{"compound": "MoCdON2", "space_group": "Pna21, orthorhombic", "method": "ML-r²SCAN", "predicted E_gap [eV]": 1.52}
{"compound": "LaRhSn5 intermetallic", "space_group": "P4/mmm, tetragonal", "method": "ML-r²SCAN", "predicted E_gap [eV]": 0.00}